Estimated by a model fitted to DFT

Q: What does ML-estimated HSE06 give for Na on B's site next to W on B's site in c-BN?
A: The charge-conserving binding energy for Na_B(-2) + W_B(+2) → Na_B–W_B(0) is 2.99 eV.

Task: estimate the estimated HSE06 result for a nearest-neighbor pair of a missing O atom and O substituting for Si in α-quartz SiO2 in P3221.
Answer: complex binding energy, O_Si(+1) + v_O(0) → O_Si–v_O(+1) 4.09 eV

Q: What does ML-predicted HSE06 give for the Ag-on-C substitution in the first coordination shell of an interstitial H atom in C in Fd-3m (remark: shallow levels aren't counted)?
A: The energy of the 0/-1 transition above the valence band top is 2.07 eV.

Q: What does ML-HSE06 give for an interstitial Na atom immediately neighbouring an extra C atom between lattice sites in 3C-SiC in F-43m (remark: shallow levels aren't counted)?
A: The transition level for +1/0 relative to the VBM is 1.31 eV.

Q: What does estimated HSE06 give for a complex of O at an interstitial site and an extra Co atom between lattice sites at nearest-neighbour separation in monoclinic HfO2?
A: The binding energy for all-neutral constituents is 3.4 eV.

Q: What does ML-predicted HSE06 give for the interstitial Ru atom with charge 0 in HfSiO4 (zircon-type)?
A: The diffusion barrier is 0.98 eV.

Task: estimate the estimated HSE06 result for the Li_i-Li_i complex in wurtzite GaN.
Answer: charge-neutral pair binding energy -0.29 eV

Q: What does ML-estimated HSE06 give for Mo substituting for In in the first coordination shell of the S_O substitutional defect in cubic In2O3 (remark: shallow levels aren't counted)?
A: The thermodynamic +2/+1 level above the valence band is 2.11 eV.

Q: What does ML-estimated HSE06 give for an Ag_Sc substitution next to a S_O substitution in bixbyite Sc2O3 (remark: shallow levels aren't counted)?
A: The energy of the +4/+2 transition above the valence band top is 0.88 eV.

Q: What does ML-estimated HSE06 give for As on Ge's site next to interstitial Cu in diamond-cubic Ge in Fd-3m?
A: The binding energy (Fermi level at mid-gap) is -0.3 eV.

Task: estimate the ML-estimated HSE06 result for C substituting for O and Sb substituting for Si side by side in orthorhombic Si2N2O (remark: shallow levels aren't counted).
Answer: transition level for +2/+1 relative to the VBM 0.12 eV

Q: What does estimated HSE06 give for Y on the Ti sublattice and C occupying one O site on neighbouring sites in anatase TiO2?
A: The neutral binding energy is 2.59 eV.

Q: What does ML-HSE06 give for the Zr-on-Al substitution immediately neighbouring a single Si atom replacing Al in theta-Al2O3 in C2/m (remark: shallow levels aren't counted)?
A: The +2/+1 charge-state transition energy above the VBM is 4.78 eV.

Q: What does estimated HSE06 give for the P_Te substitutional defect and Sr on the Cd sublattice side by side in zinc-blende CdTe in F-43m (remark: shallow levels aren't counted)?
A: The transition level below conduction band (+1/-1) is 1.3 eV.

Q: What does estimated HSE06 give for the V_Ga-Na_i complex in zinc-blende GaAs?
A: The energy gain upon v_Ga(-1) + Na_i(+1) → v_Ga–Na_i(0) is 0.64 eV.

Task: estimate the ML-r2SCAN result for vacancy-mediated Br diffusion in AlAs in F-43m (zinc-blende, on As's site, paired with a vacancy of As, charge +1).
Answer: migration energy 2.67 eV

Task: estimate the ML-predicted HSE06 result for interstitial rhenium diffusion in MgO in Fm-3m (rock-salt, charge +1).
Answer: energy barrier for diffusion (excluding formation) 1.52 eV

Task: estimate the ML-r2SCAN result for mobile interstitial Si in the 0 charge state in ZrO2 in P21/c (monoclinic).
Answer: migration barrier 2.38 eV

Q: What does ML-estimated HSE06 give for Nb on Mo's site next to Ta on Mo's site in 2H-MoS2 (remark: shallow levels aren't counted)?
A: The location of ε(-1/-2) above the valence band edge is 0.36 eV.

Q: What does surrogate HSE06 give for the C_O substitutional defect adjacent to interstitial H in wurtzite BeO?
A: The binding energy at E_F = the conduction band's bottom is -0.8 eV.

Task: estimate the estimated DFT-HSE06 result for an Al dopant on a Si site neighboring interstitial vanadium in beta-trisilicon tetranitride.
Answer: pairing energy (positive = bound) for (Al_{Si}-vanadium_{i})^{•} from Al_{Si}′ + vanadium_{i}^{••} 1.55 eV

Task: estimate the ML-predicted HSE06 result for a beryllium atom at an interstitial site beside substitutional antimony on the tin sublattice in rutile SnO2 in P42/mnm (remark: shallow levels aren't counted).
Answer: transition level above valence band (+3/+1) 2.67 eV

Q: What does surrogate r2SCAN give for the Y_Zn-V_Zn pair in charge state -1 in wurtzite ZnO?
A: The diffusion barrier is 1.32 eV.

Task: estimate the ML-estimated HSE06 result for W on the La site next to a Ni_i interstitial in A-La2O3.
Answer: binding energy (positive if they attract) (W_La(+3) + Ni_i(+1) → W_La–Ni_i(+4)) 0.13 eV